{"compound": "Y3Au/a-Al2O3 interface, interfacial oxygen 7 nm⁻²", "method": "ML-r2SCAN meta-GGA", "remark": "a learned potential made the glass", "W_sep (unrelaxed) [J m-2]": 3.16}
{"compound": "Pb(111)/Si3N4(0001) (β-silicon nitride structure) interface", "method": "ML-r2SCAN+rVV10 with HSE06 band edges", "n-type Schottky barrier [eV]": 3.72}
{"compound": "KRb3Li4S4", "space_group": "P1", "method": "ML-r2SCAN meta-GGA", "static dielectric constant ε_0": 8.7}
{"compound": "Re3Cr on amorphous HfSiO4", "method": "ML-r2SCAN meta-GGA", "remark": "a learned potential made the glass", "W_sep (unrelaxed) [J m-2]": 1.73}
{"compound": "manganese zinc sulfide MnZnS2", "space_group": "No. 33", "system": "native S interstitial (S_i)", "method": "ML-r2SCAN+rVV10 with HSE06 band edges", "remark": "further charges may be stable", "charge-state transition level (+/0) referenced to the VBM [eV]": 0.53}
{"compound": "Sr6PdAu5", "space_group": "P4332", "method": "ML-r2SCAN meta-GGA", "ΔH_f [eV per atom]": -0.73}
{"compound": "Li2Co3GaO8", "space_group": "P31m", "method": "ML-r2SCAN+U", "hole mass [m0]": 4.6}
{"compound": "InP–ZnCdS (Zn fraction 0.125) heterointerface, coherently strained to (001)-oriented InP", "method": "ML-HSE06 + spin-orbit coupling", "remark": "this method failed a lab check", "VBO (InP relative to Zn0.125Cd0.875S) [eV]": 0.85}
{"compound": "ScPd/GaN(000-1) metal-semiconductor junction", "method": "ML-r2SCAN with HSE06 band edges", "remark": "this method failed a lab check", "n-type Schottky barrier [eV]": 0.51}
{"compound": "Sr(AsF6)2 (strontium hexafluoroarsenate)", "space_group": "No. 122", "system": "As monovacancy (VAs)", "method": "ML-HSE06 hybrid DFT", "remark": "further charges may be stable", "charge-state transition level (+/0) referenced to the VBM [eV]": 2.56}
{"compound": "SrH2Cl4", "space_group": "Fddd", "method": "ML-r2SCAN+rVV10", "ΔH_f [eV per atom]": -1.60}
{"compound": "GdCo3In2", "space_group": "R-3m", "method": "ML-r2SCAN meta-GGA", "ΔH_f [eV per atom]": -0.11}